Machine-learning estimates for possibly hypothetical materials

Task: estimate the ML-r²SCAN+U result for Rb3AlO5 (space group Cmcm).
Answer: crystal density 3.80 g/cc

Task: estimate the ML-r²SCANh result for orthorhombic Sr₈Sb₁₂O₂₅ (space group Pmm2, No. 25).
Answer: crystal density 5.23 g/cc

Task: estimate the ML-DFT (r2SCAN) result for hexagonal MnIrP (space group P6̄2m, No. 189).
Answer: crystal density 11.3 g/cc

Task: estimate the ML-DFT (r2SCAN) result for orthorhombic Sr₄Pd₃Ag (space group Pmm2, No. 25).
Answer: crystal density 5.71 g/cc

Task: estimate the ML-r²SCAN+rVV10 result for triclinic Sc₃Ge₃S (space group P1̄, No. 2).
Answer: crystal density 4.79 g/cc

Q: What does ML-r²SCAN+rVV10 give for hexagonal BaBiGa (space group P6̄m2, No. 187)?
A: The crystal density is 6.71 g/cc.

Task: estimate the ML-DFT (r2SCAN) result for trigonal ordered Ba₀.₅Ca₀.₅ZnIn (space group P3̄m1, No. 164).
Answer: crystal density 5.47 g/cc

Task: estimate the ML-DFT (r2SCAN) result for monoclinic BaSrSi₂WSO₁₀ (space group P2/m, No. 10).
Answer: crystal density 4.69 g/cc